{"compound": "Ti2ON2", "space_group": "C2221, #20", "system": "N-on-O antisite, growth conditions giving the lowest defect formation energy", "method": "ML-r2SCAN with HSE06 band edges", "remark": "further charges may be stable", "formation energy for E_F in the middle of the band gap [eV]": 1.18}
{"compound": "Cu2CdGeSe2S2", "space_group": "Fmm2", "system": "Co on Cu's site, in the growth that favours it most", "method": "ML-r2SCAN with HSE06 band edges", "remark": "further charges may be stable", "formation energy for E_F in the middle of the band gap [eV]": 0.48}
{"compound": "Ba7Nb3O15", "space_group": "P1, #1", "system": "Ba-on-Nb antisite, growth conditions giving the lowest defect formation energy", "method": "ML-r2SCAN with HSE06 band edges", "remark": "further charges may be stable", "formation energy for E_F in the middle of the band gap [eV]": 2.47}
{"compound": "SrHfF6", "space_group": "Cmme, #67", "system": "Sr self-interstitial, growth conditions giving the lowest defect formation energy", "method": "ML-r2SCAN with HSE06 band edges", "remark": "further charges may be stable", "formation energy for E_F in the middle of the band gap [eV]": -0.60}
{"compound": "In2SnTe", "space_group": "I-42d, #122", "system": "Nb substituting for In", "method": "an ML model of the study of a defect (r2SCAN+rVV10, against HSE06's band edges)", "remark": "further charges may be stable", "ΔH_f of the defect at E_F = E_VBM + E_g/2 in its most favorable growth limit [eV]": 2.78}
{"compound": "Zn3InFe2As3Se3", "space_group": "P21, #4", "system": "As-on-Se antisite", "method": "an ML model of the study of a defect (r2SCAN+rVV10, against HSE06's band edges)", "remark": "further charges may be stable", "ΔH_f of the defect at E_F = E_VBM + E_g/2 in its most favorable growth limit [eV]": 0.22}
{"compound": "P2Te2O9", "space_group": "Cc, #9", "system": "O self-interstitial, growth conditions giving the lowest defect formation energy", "method": "ML-r2SCAN with HSE06 band edges", "remark": "further charges may be stable", "formation energy for E_F in the middle of the band gap [eV]": 2.19}
{"compound": "GeF2", "space_group": "P-43n, #218", "system": "Sb substituting for Ge", "method": "an ML model of the study of a defect (r2SCAN, against HSE06's band edges)", "remark": "further charges may be stable", "ΔH_f of the defect at E_F = E_VBM + E_g/2 in its most favorable growth limit [eV]": 1.13}
{"compound": "sulvanite-type Cu3TaTe4", "system": "Mo substituting for Cu, growth conditions giving the lowest defect formation energy", "method": "ML-r2SCAN+rVV10 with HSE06 band edges", "remark": "further charges may be stable", "formation energy for E_F in the middle of the band gap [eV]": 2.24}
{"compound": "Al2Ge2B4Te4O9", "space_group": "P4/nmm", "system": "Fe on B's site", "method": "an ML model of the study of a defect (r2SCAN+rVV10, against HSE06's band edges)", "remark": "further charges may be stable", "ΔH_f of the defect at E_F = E_VBM + E_g/2 in its most favorable growth limit [eV]": 1.32}
{"compound": "AgC6F5", "space_group": "Cmcm", "system": "S on F's site, in the growth that favours it most", "method": "ML-r2SCAN+rVV10 with HSE06 band edges", "remark": "further charges may be stable", "formation energy for E_F in the middle of the band gap [eV]": 0.72}
{"compound": "ordered Cs2Te0.5Se0.5", "space_group": "P4/mmm, #123", "system": "Se-on-Cs antisite, growth conditions giving the lowest defect formation energy", "method": "ML-r2SCAN+rVV10 with HSE06 band edges", "remark": "further charges may be stable", "formation energy for E_F in the middle of the band gap [eV]": 1.45}
{"compound": "ZrSnO4", "space_group": "P2/c, #13", "system": "O vacancy, growth conditions giving the lowest defect formation energy", "method": "ML-r2SCAN with HSE06 band edges", "remark": "further charges may be stable", "formation energy for E_F in the middle of the band gap [eV]": 0.98}
{"compound": "YFe3O6", "space_group": "I41/a, #88", "system": "Y-on-Fe antisite, growth conditions giving the lowest defect formation energy", "method": "ML-r2SCAN with HSE06 band edges", "remark": "further charges may be stable", "formation energy for E_F in the middle of the band gap [eV]": 1.33}
{"compound": "RbTaO3", "space_group": "C2/m, #12", "system": "Ti substituting for Ta, growth conditions giving the lowest defect formation energy", "method": "ML-r2SCAN with HSE06 band edges", "remark": "further charges may be stable", "formation energy for E_F in the middle of the band gap [eV]": 0.21}
{"compound": "ordered CuIn0.5Al0.5Se0.5S1.5", "space_group": "P1, #1", "system": "vanadium substituting for In", "method": "an ML model of the study of a defect (r2SCAN, against HSE06's band edges)", "remark": "further charges may be stable", "ΔH_f of the defect at E_F = E_VBM + E_g/2 in its most favorable growth limit [eV]": 0.64}
{"compound": "Pb5Hf4MnO15", "space_group": "Cm, #8", "system": "K substituting for Pb, growth conditions giving the lowest defect formation energy", "method": "ML-r2SCAN with HSE06 band edges", "remark": "further charges may be stable", "formation energy for E_F in the middle of the band gap [eV]": -0.33}
{"compound": "Sr3Li3Al4CdCuS12", "space_group": "P21/c", "system": "S on Al's site, in the growth that favours it most", "method": "ML-r2SCAN+rVV10 with HSE06 band edges", "remark": "further charges may be stable", "formation energy for E_F in the middle of the band gap [eV]": 1.83}
{"compound": "ordered CdSn0.5Ge0.5P2", "space_group": "I-4, #82", "system": "Sn vacancy, growth conditions giving the lowest defect formation energy", "method": "ML-r2SCAN with HSE06 band edges", "remark": "further charges may be stable", "formation energy for E_F in the middle of the band gap [eV]": 1.97}
{"compound": "CsTa3O6(SeO3)2", "space_group": "P-3m1, #164", "system": "F substituting for O, growth conditions giving the lowest defect formation energy", "method": "ML-r2SCAN with HSE06 band edges", "remark": "further charges may be stable", "formation energy for E_F in the middle of the band gap [eV]": -0.35}
{"compound": "tetragonal double perovskite Ba2YTaO6", "system": "interstitial Mg atom", "method": "an ML model of the study of a defect (r2SCAN, against HSE06's band edges)", "remark": "further charges may be stable", "ΔH_f of the defect at E_F = E_VBM + E_g/2 in its most favorable growth limit [eV]": 0.57}
{"compound": "Si(SeO3)2", "space_group": "P21/c, #14", "system": "O vacancy, growth conditions giving the lowest defect formation energy", "method": "ML-r2SCAN with HSE06 band edges", "remark": "further charges may be stable", "formation energy for E_F in the middle of the band gap [eV]": 2.13}
{"compound": "ferroelectric orthorhombic ZrO2", "system": "S substituting for O", "method": "an ML model of the study of a defect (r2SCAN, against HSE06's band edges)", "remark": "further charges may be stable", "ΔH_f of the defect at E_F = E_VBM + E_g/2 in its most favorable growth limit [eV]": 2.26}
{"compound": "CaRh2Ge4Se6", "space_group": "Pbca, #61", "system": "F substituting for Se, growth conditions giving the lowest defect formation energy", "method": "ML-r2SCAN with HSE06 band edges", "remark": "further charges may be stable", "formation energy for E_F in the middle of the band gap [eV]": 1.39}